Estimates, from a fitted model

Columns: ML-estimated coefficient of linear thermal expansion [10⁻⁶/K]; ML-estimated Debye θ [K]
ZrTeWC3 is 8.6 310
Mn0.99P0.01Se2 is 15.2 255
IrCl2O is 20.6 183
K3BaLiCr2O9 is 26.0 305
NdO2 is 11.9 412
Nb0.93Eu0.07Se2 is 11.4 224
Ru0.6S0.4 is 9.0 378
ZrSr0.82N0.18 is 13.5 198
Dy3As is 11.3 217
NbOsSb is 6.4 301
TaEu2Bi2 is 14.4 140
HoNaSiO4 is 9.0 478
Mg0.12LaCr0.88O3 is 8.8 525
Zn2PS4SH is 11.8 279
MgAgP is 17.2 324
LiHoS2 is 16.6 312
Ba0.29Sr0.71MoO4 is 12.4 330
Na7NbP4 is 27.3 310
Nb5Ge4 [Pnma, No. 62] is 9.2 421
BaCs2Si4 is 21.2 182
GdLaO3 is 10.1 384
Sr12Cr3N11 is 15.7 308
In2FeO4 is 6.6 408
CeTe1.83S0.02 is 15.8 200